Formula; Symmetry; Theory; Remark; Predicted energy band gap [eV]
Ag2CuF8Tb; P-1; ML-r2SCAN+U; 4f levels left out; 0.0